{"compound": "Na3Gd6SbO12", "space_group": "P1", "method": "ML-r2SCAN, quasi-harmonic to first order", "direction-averaged linear expansion coefficient αL(300 K) computed with the r2SCAN functional [10⁻⁶/K]": 8.7}
{"compound": "ZnAl2S4", "space_group": "Fd-3m", "method": "ML-r2SCAN, quasi-harmonic to first order", "direction-averaged linear expansion coefficient αL(300 K) computed with the r2SCAN functional [10⁻⁶/K]": 8.2}
{"compound": "CaTaO2", "space_group": "R-3m", "method": "ML-r2SCAN, quasi-harmonic to first order", "direction-averaged linear expansion coefficient αL(300 K) computed with the r2SCAN functional [10⁻⁶/K]": 8.3}
{"compound": "Ti3Al2O", "space_group": "P4132", "method": "ML-r2SCAN, quasi-harmonic to first order", "direction-averaged linear expansion coefficient αL(300 K) computed with the r2SCAN functional [10⁻⁶/K]": 8.5}
{"compound": "Fe3Al10", "space_group": "P63/mmc", "method": "ML-DFT-r2SCAN", "mean linear CTE at 300 K [10⁻⁶/K]": 10.9}
{"compound": "MnPtZn", "space_group": "Cmcm", "method": "ML-r2SCAN, quasi-harmonic to first order", "direction-averaged linear expansion coefficient αL(300 K) computed with the r2SCAN functional [10⁻⁶/K]": 13.1}
{"compound": "Er4ScAl3S3O9", "space_group": "R3", "method": "ML-r2SCAN, quasi-harmonic to first order", "direction-averaged linear expansion coefficient αL(300 K) computed with the r2SCAN functional [10⁻⁶/K]": 7.4}
{"compound": "BeSr3O4", "space_group": "Cmmm", "method": "ML-DFT-r2SCAN", "mean linear CTE at 300 K [10⁻⁶/K]": 13.1}
{"compound": "VNi", "space_group": "P4/nmm", "method": "ML-r2SCAN, quasi-harmonic to first order", "direction-averaged linear expansion coefficient αL(300 K) computed with the r2SCAN functional [10⁻⁶/K]": 8.9}
{"compound": "Ce5HfTe6", "space_group": "Pbam", "method": "ML-r2SCAN, quasi-harmonic to first order", "direction-averaged linear expansion coefficient αL(300 K) computed with the r2SCAN functional [10⁻⁶/K]": 12.5}
{"compound": "Na2Ru", "space_group": "P4/mmm", "method": "ML-r2SCAN, quasi-harmonic to first order", "direction-averaged linear expansion coefficient αL(300 K) computed with the r2SCAN functional [10⁻⁶/K]": 30.5}
{"compound": "La2YTl3Zn3S12", "space_group": "I-4", "method": "ML-r2SCAN, quasi-harmonic to first order", "direction-averaged linear expansion coefficient αL(300 K) computed with the r2SCAN functional [10⁻⁶/K]": 10.2}